# ML estimates for real and hypothetical materials (not first-principles results)

compound; symmetry; case; functional; remark; result
Sr0.5Ca0.5TiO3/K0.5Na0.5SbO3 on LSAT(001); -; -; an ML model of a dielectric-dependent hybrid + SOC; this method failed a lab check; conduction band lineup (second layer measured from the first layer) -1.8 eV
Mo₂CrMg₃O₁₂; I4̄2d, #122; (111) face, from the bulk band edges; ML-DFT (r2SCAN); -; valence band maximum below the vacuum level 8.2 eV
NbKSiO₅; P2₁/c, #14; (001) face, from the bulk band edges; ML-DFT (r2SCAN); -; valence band maximum below the vacuum level 7.3 eV
ordered Mg₀.₇₅Zn₀.₂₅SnF₄; Pbcn, #60; -; ML-r2SCAN+U; -; hole effective mass mh* 4 m_0
a-Al₀.₁₂Ge₀.₂₄As₀.₂₁Te₀.₄₃; -; -; an ML model of a learned potential; -; density (d) 5.0 g/cc
a-SiBAlOxNy (Si:B:Al = 49:43:8, O:N = 50:50); -; -; ML-r2SCAN with HSE06's shift; "a learned potential made the glass; this method failed a lab check"; predicted Eg (Tauc) 5.0 eV
amorphous Ti77Nb13Pb10 oxide; -; -; ML-r2SCAN+rVV10; a learned potential made the glass; modulus of elasticity 101 GPa
amorphous Al₂O₃/Pt₃Os interface, interfacial oxygen 7 nm⁻²; -; -; ML-DFT (r2SCAN); "a learned potential made the glass; this method failed a lab check"; effective work function 6.5 eV
AuSn(101̄1) (P6₃/mmc) on a Cs₂HgO₂(110) (I4/mmm) substrate; -; -; ML-r2SCAN+rVV10; this method failed a lab check; work of separation per unit area 0.7 J m-2
Pm-3m RuAl(100) on R-3m As(0001); -; -; ML-r2SCAN+rVV10; this method failed a lab check; work of separation per unit area 4.1 J m-2
IrHgLi; Pnma, #62; -; ML-DFT (r2SCAN); -; formation energy -0.1 eV per atom
ZnSeO₃ (zinc selenite); P2₁/c, #14; missing oxygen atom, growth conditions most conducive to defect formation; ML-r2SCAN with HSE06 band edges; further charges may be stable; defect formation energy E^f for a mid-gap Fermi level 1.6 eV